Estimated by a model fitted to DFT

[surrogate r2SCAN+rVV10] Fm-3m Ag(110) on Fm-3m YSb(100): work of interfacial separation = 1.27 J/m2
[surrogate r2SCAN+rVV10] fcc Pb(100)/PbFCl-type NdOCl(001) interface (remark: this method failed a lab check: work of separation): work of interfacial separation = 0.25 J/m2
[surrogate r2SCAN+rVV10] 413 MAX phase AlTi4N3(0001)/β-ZrMo2O8(20-1) interface (remark: this method failed a lab check: work of separation): work of interfacial separation = 4.41 J/m2
[surrogate r2SCAN+rVV10] tetragonal TiAlN2(001) [rock salt (100)]/orthorhombic Pb2OClF(010) interface (remark: this method failed a lab check: work of separation): work of interfacial separation = 0.74 J/m2